FO4TeV [C2/c] was studied in ML-r2SCAN+U, where its average sound velocity equals 2.6 km/s.
Cu2LaMg2NbO8 [I4/mcm] was studied in ML-DFT-r2SCAN, where its average sound velocity equals 4.4 km/s.
Ca4Bi2IrSO14 [C2/c] was studied in ML-DFT-r2SCAN, where its average sound velocity equals 3.0 km/s.
B2K3O6Y [Pnnm] was studied in ML-DFT-r2SCAN, where its average sound velocity equals 3.2 km/s.